ML-HSE gives the (001) C₈H₁₀Br₂CdN₆O₂ surface in P1̄, No. 2 (from the bulk band edges) an ionisation energy of 6.87 eV.
ML-r²SCAN predicts that a neutral O vacancy in MgLa₃Al₄O₁₂ in R3̄m, No. 166 (μ_O at the O-rich limit) has a formation enthalpy of 0.11 eV.
ML-HSE06+SOC gives the InAlP (In content 31.25%)/Si₀.₆₈₇₅Ge₀.₁₈₇₅Sn₀.₁₂₅ heterojunction grown on InP(001) (remark: this method failed a lab check) a band offset VBM(In₀.₃₁₂₅Al₀.₆₈₇₅P) − VBM(Si₀.₆₈₇₅Ge₀.₁₈₇₅Sn₀.₁₂₅) of -0.79 eV.
ML-r²SCAN gives the (023) surface of Nb4GaV in Cmcm a work function Φ of 4.03 eV.
ML-r²SCAN predicts that a SbW/amorphous ZrO₂ gate stack, with 2 O/nm² at the interface (remark: a learned potential made the glass) has an ideal work of separation with unrelaxed surfaces of 1.25 J m⁻².
an ML model of a learned potential predicts that amorphous Si₀.₆₁Al₀.₃₄Ti₀.₀₅O₁.₈₃ has a dens. of 2.36 g/cm³.
ML-r²SCAN with HSE06 band edges predicts that NiSi2 on SiGe(110) (remark: this method failed a lab check) has an Ec − EF at the interface of 0.66 eV.
ML-r²SCAN and HSE06 predicts that Bi₂SeO₆ in P2, No. 3 has a low-frequency dielectric constant of 28.7.
ML-r²SCAN predicts that the (201) Zn(NO₃)₂ surface in Pa3̄, No. 205 has an ionisation energy of 7.84 eV.
ML-r²SCAN+rVV10 gives Ge at infinite dilution in As in Cmce, No. 64 a solution energy E_sol (elemental solute reference) of 0.24 eV.
ML-r²SCAN gives Lu2Hf2Zr2Ga3N3 in Amm2 an enthalpy of formation of -1.29 eV atom⁻¹.
ML-GW (G0W0@r²SCAN) gives Na3GaSe3 in P21/c an estimated bandgap energy of 4.03 eV.
ML-r²SCAN+rVV10 predicts that amorphous Zr₀.₅₄Nb₀.₄₆O₂.₂₃ (remark: a learned potential made the glass) has a ΔE_form of -3.27 eV atom⁻¹.
ML-r²SCAN predicts that BaScZn2RhPb2 in P4/mmm has a bulk modulus B0 of 57 GPa.
ML-HSE06+SOC predicts that Zn0.875Mg0.125Se0.9375Te0.0625/Zn0.5625Mg0.4375Te on GaAs(001) (remark: this method failed a lab check) has a band offset CBM(Zn₀.₅₆₂₅Mg₀.₄₃₇₅Te) − CBM(Zn₀.₈₇₅Mg₀.₁₂₅Se₀.₉₃₇₅Te₀.₀₆₂₅) of 0.40 eV.
ML-r²SCAN predicts that the a-SiO₂/a-HfO₂ heterostructure with a ternary oxide interlayer of 75 cation% Sm and 25 cation% Pm (remark: a learned potential made the glass; this method failed a lab check; the HfO2 is largely crystalline) has a ΔVT of -0.512 V.
ML-r²SCAN gives Sr2La3Ti20Ag10Sb5 in P-1 an ωp of 1.41 eV.
ML-r²SCAN+rVV10 predicts that Ga2SiS in I-42d (temperature: 300) has an average lattice thermal conductivity κL at 300 K without isotope scattering (Boltzmann transport equation, r2SCAN) of 13.6 W/(m·K).
ML-r²SCAN+rVV10 with HSE06 band edges gives CaZn₂P₂(0001) [P3̄m1]/YNiBi(100) [F4̄3m] a band offset VBM(CaZn₂P₂) − VBM(YNiBi) of -0.70 eV.
ML-r²SCAN predicts that Hf₃Zn₃FeCu₃Pd₁₃ in P2₁/m, No. 11 has an ωp of 2.95 eV.
ML-HSE gives Zn₂PtO₄ in P4₂/mbc, No. 135 an estimated bandgap energy of 2.89 eV.
ML-r²SCAN gives a Be₃Co/amorphous Al₂O₃ gate stack, with 2 O/nm² at the interface (remark: a learned potential made the glass) an ideal work of separation with unrelaxed surfaces of 2.96 J m⁻².
ML-r²SCAN gives the (213̄0) ZnS surface in P6₃mc, No. 186 (from the bulk band edges) an ionisation energy of 6.36 eV.
ML-HSE06+SOC predicts that InAs/In0.625Ga0.375As0.9375P0.0625 on InSb(001) (remark: this method failed a lab check) has a band offset VBM(InAs) − VBM(In₀.₆₂₅Ga₀.₃₇₅As₀.₉₃₇₅P₀.₀₆₂₅) of -0.14 eV.